# Machine-learning estimates (not calculations)

Ho3ZnSb5Pd3 (P4/nmm) was studied in ML-r2SCAN+rVV10, where its R(650 nm) equals 49.6 %. Within ML-r2SCAN, CsK9Rb6Mg8Sn8 (Cm) is found to have a hole polaron stabilization energy of 20.4 meV.